Estimated by a model fitted to DFT

ML-r2SCAN+rVV10 predicts that Ibam Ti6Ge5(010) on Pm-3m TmMg(100) has a work of separation of 2.81 J/m².
ML-r2SCAN+rVV10 predicts that I4/mmm TiAl3(101) on Fm-3m LiF(100) (remark: this method failed a lab check: work of separation) has a work of separation of 0.43 J/m².